ML-r2SCAN with HSE06's shift gives 44.6HfO₂–30.4TiO₂–8.7Al₂O₃–16.3ZrO₂ glass (mol%) (remark: a learned potential made the glass; this method failed a lab check) a refractive index n at λ = 633 nm of 2.140. ML-r2SCAN with HSE06's shift gives amorphous Si62Sr38 oxynitride with 56% N (remark: a learned potential made the glass; this method failed a lab check) a refractive index n at λ = 633 nm of 1.857. ML-r2SCAN with HSE06's shift gives PO₁.₂₅N₀.₈₃₃ glass (remark: a learned potential made the glass; this method failed a lab check) a refractive index n at λ = 633 nm of 1.756. ML-r2SCAN with HSE06's shift predicts that 86.2SiO₂–4.8B₂O₃–7.4GeO₂–1.6La₂O₃ glass (mol%) (remark: a learned potential made the glass; this method failed a lab check) has a refractive index n at λ = 633 nm of 1.487. ML-r2SCAN with HSE06's shift predicts that amorphous Nb50Al36Zn14 oxide (remark: a learned potential made the glass; this method failed a lab check) has a refractive index n at λ = 633 nm of 2.007. ML-r2SCAN with HSE06's shift gives 75SiO₂–16.9B₂O₃–4.4Li₂O–3.8Al₂O₃ glass (mol%) (remark: a learned potential made the glass; this method failed a lab check) a refractive index n at λ = 633 nm of 1.472. ML-r2SCAN with HSE06's shift gives Ga₀.₇₉Y₀.₂₁O₀.₇₆₆N₀.₄₉ glass (remark: a learned potential made the glass; this method failed a lab check) a refractive index n at λ = 633 nm of 2.132. ML-r2SCAN with HSE06's shift gives Fe₂₀B₃₆H₁₄N₃₀ glass (density 2.500 g/cm³) (remark: a learned potential made the glass; this method failed a lab check) a refractive index n at λ = 633 nm of 2.638. ML-r2SCAN with HSE06's shift predicts that amorphous Zr91Ta6Si3 oxide (remark: a learned potential made the glass; this method failed a lab check) has a refractive index n at λ = 633 nm of 2.186. ML-r2SCAN with HSE06's shift predicts that 65Al₂O₃–22.2ZrO₂–6B₂O₃–6.8CaO glass (mol%) (remark: a learned potential made the glass; this method failed a lab check) has a refractive index n at λ = 633 nm of 1.749. ML-r2SCAN with HSE06's shift predicts that 71ZnO–19WO₃–10GeO₂ glass (mol%) (remark: a learned potential made the glass; this method failed a lab check) has a refractive index n at λ = 633 nm of 1.972. ML-r2SCAN with HSE06's shift gives 64TiO₂–16.3La₂O₃–19.8HfO₂ glass (mol%) (remark: a learned potential made the glass; this method failed a lab check) a refractive index n at λ = 633 nm of 2.216. ML-r2SCAN with HSE06's shift predicts that Si₀.₄₅Al₀.₂₉Y₀.₂₂B₀.₀₄O₁.₃₆₄N₀.₂₄₁ glass (remark: a learned potential made the glass; this method failed a lab check) has a refractive index n at λ = 633 nm of 1.735. ML-r2SCAN with HSE06's shift gives 75.8BaO–24.2Sc₂O₃ glass (mol%) (remark: a learned potential made the glass; this method failed a lab check) a refractive index n at λ = 633 nm of 1.960. ML-r2SCAN with HSE06's shift predicts that Y₀.₄₉Si₀.₃₄Al₀.₁₇O₀.₆₈₄N₀.₆₅₇ glass (remark: a learned potential made the glass; this method failed a lab check) has a refractive index n at λ = 633 nm of 2.057. ML-r2SCAN with HSE06's shift predicts that 51.5La₂O₃–30.3HfO₂–18.2SiO₂ glass (mol%) (remark: a learned potential made the glass; this method failed a lab check) has a refractive index n at λ = 633 nm of 2.015. ML-r2SCAN with HSE06's shift predicts that amorphous Fe62Hf30B8 oxide (remark: a learned potential made the glass; this method failed a lab check) has a refractive index n at λ = 633 nm of 2.057. ML-r2SCAN with HSE06's shift predicts that 46La₂O₃–54BaO glass (mol%) (remark: a learned potential made the glass; this method failed a lab check) has a refractive index n at λ = 633 nm of 2.016. ML-r2SCAN with HSE06's shift predicts that amorphous Hf72Nb17Zr11 oxide (remark: a learned potential made the glass; this method failed a lab check) has a refractive index n at λ = 633 nm of 2.143. ML-r2SCAN with HSE06's shift predicts that 86.4SiO₂–8B₂O₃–5.7P₂O₅ glass (mol%) (remark: a learned potential made the glass; this method failed a lab check) has a refractive index n at λ = 633 nm of 1.466. ML-r2SCAN with HSE06's shift predicts that amorphous Hf37N23Ta22Zr18 oxide (remark: a learned potential made the glass; this method failed a lab check) has a refractive index n at λ = 633 nm of 2.087. ML-r2SCAN with HSE06's shift gives amorphous Ni90La10 oxynitride with 92% N (remark: a learned potential made the glass; this method failed a lab check) a refractive index n at λ = 633 nm of 2.288. ML-r2SCAN with HSE06's shift predicts that N₄₆Si₁₈B₂₃H₁₃ glass (density 2.541 g/cm³) (remark: a learned potential made the glass; this method failed a lab check) has a refractive index n at λ = 633 nm of 2.049. ML-r2SCAN with HSE06's shift predicts that amorphous Y71Lu14Ta15 oxide (remark: a learned potential made the glass; this method failed a lab check) has a refractive index n at λ = 633 nm of 2.015.